Approximate values from a learned model for real and hypothetical materials.

WNi4 on 3C-SiC(001) / ML-r²SCAN with HSE06 band edges (remark: this method failed a lab check) / hole barrier 1.5 eV
WN/Si (001), with Pt segregation / ML-r²SCAN with HSE06 band edges (remark: this method failed a lab check) / hole barrier 0.6 eV
WB2/6H-SiC (0001) / ML-r²SCAN with HSE06 band edges (remark: this method failed a lab check) / hole barrier 2.1 eV
VRh/CdZnTe2 (110) / ML-r²SCAN with HSE06 band edges (remark: this method failed a lab check) / hole barrier 1.0 eV
FeCo2Ga/H-terminated diamond (111) / ML-r²SCAN with HSE06 band edges (remark: this method failed a lab check) / hole barrier 0.5 eV
Ti5Sn3/BP (001) / ML-r²SCAN with HSE06 band edges (remark: this method failed a lab check) / hole barrier 1.1 eV
VNi3 on Ge(110) / ML-r²SCAN with HSE06 band edges (remark: this method failed a lab check) / hole barrier 0.1 eV
Sc3CoC4/Si (110) / ML-r²SCAN with HSE06 band edges (remark: this method failed a lab check) / hole barrier 0.7 eV